Estimates for ideal, clean interfaces

## Ti(10-11) (P6_3/mmc)/Ag(100) (Fm-3m) interface
ML-predicted r2SCAN+rVV10 results
ideal work of separation (W_sep): 3.03 J/m2

## Mo3Si(100) (Pm-3n)/BaGeF6(01-12) (R-3m) interface
ML-predicted r2SCAN+rVV10 results
remark: this method failed a lab check: work of separation
ideal work of separation (W_sep): 0.92 J/m2